Surrogate-model predictions

beta-Si3N4 (space group P63/m), La on Si's site next to P on Si's site by ML-predicted HSE06 hybrid DFT (remark: shallow levels aren't counted) → transition level below conduction band (+1/0) 4.99 eV
cubic Y2O3, vacancy–tungsten defect pair (V_{Y}–W_{Y}) by surrogate HSE06 hybrid DFT (remark: shallow levels aren't counted) → transition level above valence band (+3/0) 1.02 eV
Ge, silicon–indium defect pair (Si_{Ge}–In_{Ge}) by surrogate HSE06 hybrid DFT → binding energy (positive if they attract) (In_Ge(-1) + Si_Ge(0) → In_Ge–Si_Ge(-1)) 0 eV
m-ZrO2, indium–fluorine defect pair (In_{Zr}–F_{O}) by ML-HSE06 hybrid DFT → binding energy (positive if they attract) (between neutral defects) 4.96 eV
monoclinic HfO2 (space group P21/c), Ca on Hf's site next to Li on Hf's site by ML-HSE06 hybrid DFT (remark: shallow levels aren't counted) → transition level below conduction band (-1/-2) 4.11 eV
wurtzite AlN (space group P63mc), Be on Al's site next to Mo on Al's site by surrogate HSE06 hybrid DFT (remark: shallow levels aren't counted) → transition level above valence band (0/-1) 3.88 eV
cubic diamond (C), copper–vacancy defect pair (Cu_{i}–V_{C}) by estimated HSE06 hybrid DFT → binding energy (positive if they attract) (between neutral defects) 7.04 eV
C54 TiSi2, F_{i} diffusion by ML-r2SCAN meta-GGA → migration barrier 0.81 eV
GaP, carbon–nitrogen defect pair (C_{i}–N_{P}) by ML-estimated HSE06 hybrid DFT (remark: shallow levels aren't counted) → transition level above valence band (0/-1) 1.63 eV
Si, silicon–silver defect pair (Si_{i}–Ag_{Si}) by ML-HSE06 hybrid DFT → binding energy (positive if they attract) (Ag_Si(-1) + Si_i(0) → Ag_Si–Si_i(-1)) 2.84 eV
bulk 2H-WSe2, B_{i} diffusion, +1 charge state by ML-r2SCAN meta-GGA → migration barrier 1.19 eV
beta-Ga2O3, potassium–calcium defect pair (K_{i}–Ca_{Ga}) by estimated HSE06 hybrid DFT → binding energy (positive if they attract) (Ca_Ga(-1) + K_i(+1) → Ca_Ga–K_i(0)) 0.6 eV